Machine-learning estimates, not calculations

Q: What does ML-DFT-HSE06 give for Ga on Ge's site next to interstitial Na in diamond-cubic Ge (Fd-3m)?
A: The association energy for EF at midgap (positive = bound) is 0.4 eV.

Q: What does ML-predicted DFT-HSE06 give for Fe substituting for Hf adjacent to F substituting for O in monoclinic HfO2 (P21/c, no. 14)?
A: The association energy for Fermi level at the host's own trapped hole's level (positive = bound) is -0.17 eV.

Task: estimate the surrogate DFT-HSE06 result for Ca on In's site next to Hf on In's site in InGaZnO4 (P2/m) (an ordered alloy).
Answer: association energy for EF at the CBM (positive = bound) 0.49 eV

Q: What does surrogate DFT-HSE06 give for a substitutional Li dopant adjacent to a substitutional In dopant in diamond cubic Si?
A: The association energy for EF at midgap (positive = bound) is 1.13 eV.

Task: estimate the surrogate DFT-HSE06 result for Zn on La's site next to a vacancy of O in hexagonal La2O3 (P-3m1).
Answer: association energy for EF at the CBM (positive = bound) 0.34 eV

Task: estimate the surrogate DFT-HSE06 result for Al on Ge's site next to interstitial Be in rutile GeO2 (P42/mnm).
Answer: association energy for EF at the VBM (positive = bound) 0.84 eV

Q: What does ML-predicted DFT-HSE06 give for the Li interstitial adjacent to Sn substituting for Ga in wurtzite GaN (P63mc, no. 186)?
A: The association energy for EF at the CBM (positive = bound) is -0.13 eV.

Q: What does surrogate DFT-HSE06 give for As on C's site next to interstitial H in 3C-SiC (F-43m)?
A: The association energy for As_C^1+ + H_i^1+ → (As_C–H_i)^2+ (positive = bound) is -0.39 eV.

Q: What does ML-DFT-HSE06 give for an O-site vacancy adjacent to Ta substituting for Al in θ-Al2O3?
A: The association energy for Ta_Al^0 + V_O^0 → (Ta_Al–V_O)^0 (positive = bound) is 1.26 eV.

Task: estimate the ML-DFT-HSE06 result for As on O's site next to Re on Zr's site in ZrSiO4 (I41/amd).
Answer: association energy for As_O^1- + Re_Zr^2- → (As_O–Re_Zr)^3- (positive = bound) 0.48 eV

Q: What does estimated DFT-HSE06 give for an O-site vacancy adjacent to Sr substituting for Si in α-quartz SiO2 (P3221, no. 154)?
A: The association energy for Sr_Si^0 + V_O^2+ → (Sr_Si–V_O)^2+ (positive = bound) is 4.19 eV.

Q: What does surrogate DFT-HSE06 give for the Mn interstitial adjacent to the C interstitial in baddeleyite (ZrO2)?
A: The association energy for neutral pair from neutral constituents (positive = bound) is 1.49 eV.